Estimates, from a fitted model

For each compound: ML-estimated Young's modulus E [GPa]; ML-estimated heat conductivity [W/(m K)]
CdCo, 109 24.3
Fe3.85Si0.15N0.95, 130 9.9
Zr1.9Ni2Sn1.1, 183 14.1
Eu0.8Ba0.2O, 126 1.84
Pt3N, 181 20.6
Pt0.83Rh0.17, 195 51
Zr6GaRu, 126 5.8
TiNbP, 288 21.3
BiMo4Se8, 86 4.39
Nb1.8Au11.2, 97 29.4
Ti0.3Nb0.7C, 500 42.0
NbZn12, 139 33.7
AgB, 136 48.2
CrSiCd, 129 5.1
Nd4Sc2N4O15, 106 1.59
NaYbCl4, 28.8 1.21